non-crystalline Al0.49Hf0.41Ta0.1O1.805
functional: ML-r2SCAN with HSE06's shift
remark: a learned potential made the glass; this method failed a lab check
predicted E_g (Tauc): 5.20 eV

non-crystalline Si0.84Al0.13Ge0.03O1.935
functional: ML-r2SCAN with HSE06's shift
remark: a learned potential made the glass; this method failed a lab check
predicted E_g (Tauc): 6.54 eV

non-crystalline Ag4Ge42Se38Te16
functional: ML-r2SCAN with HSE06's shift
remark: a learned potential made the glass; this method failed a lab check
predicted E_g (Tauc): 0.70 eV

non-crystalline Hf0.48Mg0.26Si0.18Al0.08O1.7
functional: ML-r2SCAN with HSE06's shift
remark: a learned potential made the glass; this method failed a lab check
predicted E_g (Tauc): 5.80 eV